Neither calculated nor measured, every value below is a machine-learned model's estimate of what the named method would find. Some random noise has been added.

For a system consisting of K(110)/Ta-ended TaN(0001) (tungsten carbide structure) with 5.0 atoms of S per square nanometre between film and substrate (remark: this method has passed no lab check, and failed one on pairs that react), the ML-estimated r2SCAN+rVV10 relaxed adhesion energy (work per area to split the interface, minimized over which surface keeps the impurity) is 1.2 J/m².
If ML-estimated r2SCAN+rVV10 is used for Pt(001) bonded to La2SiO5(100) (X1 oxyorthosilicate structure) with O at an areal density of 6.7 nm^-2 in between (remark: this method failed a lab check: a work of adhesion's change between two substrates), the resulting interfacial work of separation is 1.30 J/m2.
Here the relaxed work of separation (impurity left on the energetically preferred surface) for the TiN(001)/Nb2O5(111) (B-type pentoxide structure) interface with 9.9e14 atoms/cm² of C (remark: not checked against measurements) is given by ML-estimated r2SCAN as 0.0 J/m².
The relaxed interfacial work of separation obtained with ML-estimated r2SCAN for CuAu(101) on cuprite-type Cu2O(111) with H at 4.3 atoms per nm² between them (remark: not checked against measurements) is 0.9 J/m².
[ML-estimated r2SCAN+rVV10] The work of separation after relaxation for Rh(001) on tetragonal zirconia-type HfO2(001) with Mg at an areal density of 7.9 nm^-2 where the two meet (remark: this method failed a lab check: a work of adhesion's change between two substrates) is about 2.0 J/m².
The value we adopt for the ML-estimated r2SCAN+rVV10 work of adhesion (energy per area to part the interface into relaxed surfaces, leaving the impurity where the energy is lower) of a film of Ag(001) on rock salt-type SrO(001) with an amount of Mn equivalent to 0.75 ML at the interface (remark: this method failed a lab check: a work of adhesion's change between two substrates) is 1.64 J/m².
